Machine-learning estimates for materials that may not exist

[ML-r²SCAN] body-centered cubic Ni, Cu in dilute solid solution: heat of solution from its element = 0.21 eV
[ML-r2SCAN+U] Ni7(TeO3)6I2 (R-3) (remark: without LO-TO splitting): top optical phonon = 801 cm⁻¹
[ML-r²SCAN] CoPTe (Pca2_1): mean linear thermal expansion at 300 K = 9.2 ppm/K
[ML-r2SCAN with HSE06 band edges] BeCdSi2P4 (I-4), Al incorporated on the Cd sublattice (remark: further charges may be stable): transition level above valence band (0/-1) = 2.21 eV
[ML-r²SCAN] Li2CdSiO4 (Pc), neutral O vacancy, O-rich: defect formation energy = 5.01 eV
[ML-r2SCAN+rVV10 with HSE06 band edges] CaO2(001) deposited on RbAgO(110): valence offset (film less substrate) = -1.27 eV
[ML-r2SCAN+rVV10] Cu3Sb (P6_3/mmc): predicted band gap = 0.00 eV
[ML-r²SCAN] La16Zr6Au4C2Se3 (Immm): plasma frequency = 1.71 eV
[ML-r²SCAN] amorphous S74Y26 oxide (remark: a learned potential made the glass): formation energy = -2.51 eV/atom
[ML-r2SCAN+rVV10 with HSE06 band edges] Ir(110)/ML HfS2 (remark: this method failed a lab check): electron barrier = 0.60 eV
[ML-r2SCAN with HSE06's shift] a-Si56Sb10Te34 (remark: a learned potential made the glass; this method failed a lab check): predicted Tauc gap = 0.89 eV
[ML-r2SCAN with HSE06's shift] amorphous Al69Si31 oxide (remark: a learned potential made the glass; this method failed a lab check): predicted Tauc gap = 5.97 eV
[ML-r2SCAN with HSE06 band edges] Sb2TeSeS (C2/m), antisite Sb on the S sublattice, in the growth regime where the defect forms most readily (remark: further charges may be stable): formation energy with Fermi level in mid gap = 0.70 eV
[ML-r2SCAN+rVV10] CsLaGa4H17 (R3m): predicted band gap = 3.72 eV
[ML-r²SCAN] amorphous 63.9SnO2·20.5Ga2O3·15.7ZnO (remark: a learned potential made the glass): static dielectric constant = 13.7
[ML-r2SCAN+rVV10] amorphous 77.3SnO2·9.7Ga2O3·9.1ZnO·4In2O3 (remark: a learned potential made the glass): Young's modulus = 127 GPa
[ML-r2SCAN+rVV10] amorphous 50.4Al2O3·29.5HfO2·15.5SiO2·4.7Y2O3 (remark: a learned potential made the glass): density = 4.69 g/cm³
[ML-HSE] CuNbO3 (C2/m): static permittivity = 16.6
[ML-HSE] a-Si0.47Ta0.39Ti0.14O1.793N0.268 (remark: a learned potential made the glass): predicted gap with tail states = 3.68 eV
[ML-HSE] Be4Al7BO16 (P1): predicted band gap = 8.30 eV
[ML-GGA-PBEsol] Zr3Au (Pm-3n), (110) surface: surface energy = 2.11 J/m²
[ML-r2SCAN+rVV10] Zr2Ni(101) on TiO2(110) (P4_2/mnm) (remark: this method failed a lab check): work of separation = 2.83 J/m²
[ML-HSE] Al4Ge3O12 (C2/m), As incorporated on the Ge sublattice (remark: further charges may be stable): transition level above valence band (+1/0) = 3.97 eV
[ML-r²SCAN] Ag3TaTe4 (100) surface (P-43m): ionization potential = 4.37 eV
[ML-r2SCAN+rVV10] Ca3In2P4 (C2/c), T/K = 300: isotopically pure lattice thermal conductivity = 1.61 W/(m K)
[ML-r²SCAN] BaRu2H6 (Fd-3m): bulk modulus = 94 GPa
[ML-r2SCAN+U] CoGeMoO6 (P3), T/K = 300: isotopically pure lattice thermal conductivity = 7.4 W/(m K)
[ML-r²SCAN] Y3Al5O12 (Ia-3d), (100) surface, from the bulk band edges: ionization potential = 7.09 eV
[ML-r2SCAN+rVV10] Ba4OCl6 (R32): shear modulus = 13.7 GPa
[ML-r²SCAN] Zr17Ni18 (010) surface (C2/m): adsorption energy of N by r2SCAN = -2.55 eV
[ML-r2SCAN+rVV10] Li2CdSnS4 (Pmn21): bulk modulus = 40.6 GPa
[ML-r²SCAN] PrPd2Ge2 (I4/mmm): plasma frequency = 5.38 eV